These calculated values have been blurred a little, so none is exact

formula; symmetry; case; method; remark; result
CuAu-I ordered In0.5Ga0.5As; P-4m2; Zn-Zn pair (Zn_{Ga}–Zn_{Ga}), an ordered alloy; approximate HSE06 hybrid DFT; -; pair binding energy for Zn_{Ga}^{-} + Zn_{Ga}^{-} → (Zn_{Ga}-Zn_{Ga})^{2-} (energy cost of separating the pair) -0.47 eV
bixbyite diindium trioxide; -; Mo-Mg pair (Mo_{In}–Mg_{In}); approximate HSE06 hybrid DFT; -; pair binding energy for Mg_{In}^{-} + Mo_{In}^{3+} → (Mg_{In}-Mo_{In})^{2+} (energy cost of separating the pair) 1.37 eV
aluminium nitride; -; Si-Ge pair (Si_{Al}–Ge_{Al}); approximate HSE06 hybrid DFT; -; pair binding energy for Ge_{Al}^{-} + Si_{Al}^{+} → (Ge_{Al}-Si_{Al})^{0} (energy cost of separating the pair) 0.8 eV
monoclinic zirconium(IV) oxide; P21/c; Nb-La pair (Nb_{Zr}–La_{Zr}); approximate HSE06 hybrid DFT; "the host may rearrange around La_Zr–Nb_Zr(+2); the host may rearrange around La_Zr(+1)"; pair binding energy for La_{Zr}^{+} + Nb_{Zr}^{+} → (La_{Zr}-Nb_{Zr})^{2+} (energy cost of separating the pair) 0.02 eV
α-quartz silicon(IV) oxide; P3221; As-As pair (As_{Si}–As_{Si}); approximate HSE06 hybrid DFT; the host may rearrange around As_Si–As_Si(0); pair binding energy for neutral defects (energy cost of separating the pair) 2.04 eV
indium gallium zinc oxide; P2/m; N-Mg pair (N_{O}–Mg_{Zn}), an ordered alloy; approximate HSE06 hybrid DFT; -; pair binding energy for Mg_{Zn}^{0} + N_{O}^{0} → (Mg_{Zn}-N_{O})^{0} (energy cost of separating the pair) -0.14 eV
h-boron nitride; P63/mmc; C-Be pair (C_{N}–Be_{B}); approximate HSE06 hybrid DFT; -; pair binding energy for Be_{B}^{0} + C_{N}^{+} → (Be_{B}-C_{N})^{+} (energy cost of separating the pair) 0.48 eV
gallium mononitride; -; In-Cd pair (In_{Ga}–Cd_{Ga}); approximate HSE06 hybrid DFT; -; pair binding energy for Cd_{Ga}^{0} + In_{Ga}^{0} → (Cd_{Ga}-In_{Ga})^{0} (energy cost of separating the pair) -0.21 eV
elemental silicon; -; Si-Ga pair (Si_{i}–Ga_{Si}); approximate HSE06 hybrid DFT; Ga_Si–Si_i(+1) has rearranged away from the named sites; pair binding energy for neutral defects (energy cost of separating the pair) 1.44 eV
4H-carborundum; P63mc; defect pair of vanadium substituting for Si and Be substituting for Si; approximate HSE06 hybrid DFT; -; pair binding energy for Fermi energy at the conduction band edge (energy cost of separating the pair) -1 eV
indium monophosphide; -; Sn-N pair (Sn_{In}–N_{P}); approximate HSE06 hybrid DFT; -; pair binding energy for N_{P}^{0} + Sn_{In}^{+} → (N_{P}-Sn_{In})^{+} (energy cost of separating the pair) -0.53 eV
monoclinic hafnium(IV) oxide; -; H-S pair (H_{i}–S_{O}); approximate HSE06 hybrid DFT; a level of S_O–H_i may be missing; pair binding energy for S_{O}^{2+} + H_{i}^{+} → (S_{O}-H_{i})^{3+} (energy cost of separating the pair) -0.26 eV
C-type yttrium sesquioxide; -; vacancy-Ge pair (V_{O}–Ge_{Y}); approximate HSE06 hybrid DFT; -; pair binding energy for Ge_{Y}^{+} + V_{O}^{0} → (Ge_{Y}-V_{O})^{+} (energy cost of separating the pair) 2.3 eV
β-gallium sesquioxide; C2/m; Ti-Be pair (Ti_{Ga}–Be_{Ga}); approximate HSE06 hybrid DFT; -; pair binding energy for Fermi energy at mid-gap (energy cost of separating the pair) 0.42 eV
aluminium arsenide; -; H-H pair (H_{i}–H_{i}); approximate HSE06 hybrid DFT; -; pair binding energy for H_{i}^{-} + H_{i}^{+} → (H_{i}-H_{i})^{0} (energy cost of separating the pair) 1.86 eV
anatase titanium(IV) oxide; -; vacancy-Al pair (V_{O}–Al_{Ti}); approximate HSE06 hybrid DFT; -; pair binding energy for neutral defects (energy cost of separating the pair) 3.48 eV
ordered Hf0.5Zr0.5O2; Pc; vacancy-Si pair (V_{Hf}–Si_{Hf}), an ordered alloy; approximate HSE06 hybrid DFT; "Si_Hf–v_Hf(-4) may not be converged; some electrons of Si_Hf(-2) may be the host's own; v_Hf can rearrange into a lower defect"; pair binding energy for Fermi energy at the conduction band edge (energy cost of separating the pair) -0.31 eV
zinc telluride; -; vacancy-Cl pair (V_{Te}–Cl_{Te}); approximate HSE06 hybrid DFT; "the host may rearrange around Cl_Te–v_Te(-1); the host may rearrange around Cl_Te(-1); v_Te can rearrange into a lower defect"; pair binding energy for Cl_{Te}^{-} + V_{Te}^{0} → (Cl_{Te}-V_{Te})^{-} (energy cost of separating the pair) 0.91 eV
theta-aluminum(III) oxide; -; oxygen–aluminum divacancy (V_{O}–V_{Al}); approximate HSE06 hybrid DFT; -; pair binding energy for neutral defects (energy cost of separating the pair) 6.83 eV
beta-trisilicon tetranitride; P63/m; P-C pair (P_{Si}–C_{Si}); approximate HSE06 hybrid DFT; -; pair binding energy for C_{Si}^{2-} + P_{Si}^{-} → (C_{Si}-P_{Si})^{3-} (energy cost of separating the pair) 1.19 eV
A-lanthanum sesquioxide; -; F-Al pair (F_{O}–Al_{La}); approximate HSE06 hybrid DFT; -; pair binding energy for Al_{La}^{-} + F_{O}^{+} → (Al_{La}-F_{O})^{0} (energy cost of separating the pair) 0.22 eV
zinc-blende GaAs; F-43m; As on Ga's site next to Zn on Ga's site; approximate HSE06 hybrid DFT; -; pair binding energy for Fermi energy at mid-gap (energy cost of separating the pair) 0.24 eV
diamond-cubic Ge; Fd-3m; N on Ge's site next to Si on Ge's site; approximate HSE06 hybrid DFT; -; pair binding energy for N_{Ge}^{-} + Si_{Ge}^{0} → (N_{Ge}-Si_{Ge})^{-} (energy cost of separating the pair) 0.22 eV
cubic diamond (carbon); -; B–vacancy pair (V_{C}–B_{C}); approximate HSE06 hybrid DFT; -; pair binding energy for B_{C}^{-} + V_{C}^{+} → (B_{C}-V_{C})^{0} (energy cost of separating the pair) 2.56 eV
zinc-blende SiGe; F-43m; vacancy of Si next to interstitial H, an ordered alloy; approximate HSE06 hybrid DFT; -; pair binding energy for V_{Si}^{0} + H_{i}^{-} → (V_{Si}-H_{i})^{-} (energy cost of separating the pair) 1.95 eV
zinc monoxide; -; N-Cl pair (N_{O}–Cl_{O}); approximate HSE06 hybrid DFT; -; pair binding energy for Cl_{O}^{+} + N_{O}^{0} → (Cl_{O}-N_{O})^{+} (energy cost of separating the pair) 0.08 eV
zinc-blende CdTe; F-43m; vacancy of Te next to interstitial H; approximate HSE06 hybrid DFT; -; pair binding energy for Fermi energy at the valence band edge (energy cost of separating the pair) -0.3 eV
hafnon (hafnium(IV) silicate); -; Ti-Al pair (Ti_{Hf}–Al_{Si}); approximate HSE06 hybrid DFT; -; pair binding energy for neutral defects (energy cost of separating the pair) 0.55 eV
2H-moly disulfide; -; vacancy-F pair (V_{Mo}–F_{S}); approximate HSE06 hybrid DFT; -; pair binding energy for F_{S}^{0} + V_{Mo}^{2-} → (F_{S}-V_{Mo})^{2-} (energy cost of separating the pair) 2.12 eV